Sr6MnO8 [Fm-3m]; ML-r2SCAN+U; vibrational contribution to the free energy at 1000 K -283 meV atom⁻¹
In3O4F [Cc]; ML-r2SCAN; vibrational contribution to the free energy at 1000 K -254 meV atom⁻¹
Ir3CuO12 [R3c]; ML-r2SCAN; vibrational contribution to the free energy at 1000 K -251 meV atom⁻¹
Ca2SbO3N [Cmc21]; ML-r2SCAN; vibrational contribution to the free energy at 1000 K -218 meV atom⁻¹
tungsten dinitride [P-6m2]; ML-r2SCAN; vibrational contribution to the free energy at 1000 K -110 meV atom⁻¹
NbCa2O3As [Cmc2_1]; ML-r2SCAN; vibrational contribution to the free energy at 1000 K -274 meV atom⁻¹
Sn4Au3 [P4_2/nmc]; ML-r2SCAN; vibrational contribution to the free energy at 1000 K -574 meV atom⁻¹
Th2Li6O7 [C2/c]; ML-r2SCAN; vibrational contribution to the free energy at 1000 K -223 meV atom⁻¹